ML estimates for known or invented materials (not calculations):

Crystal, Symmetry, Case, Theory, Result
LaRhPdInSn(1 1 2) surface, P4/nmm, -, an ML model of the study of adsorption in HSE06+D4 (starting from r²SCAN's structures), HSE06-D4 adsorption energy of CO -2.00 eV
Ba3Pt2O7, P2/c, (10-1) surface, ML-RPBE, DFT (RPBE) adsorption energy for O* 2.14 eV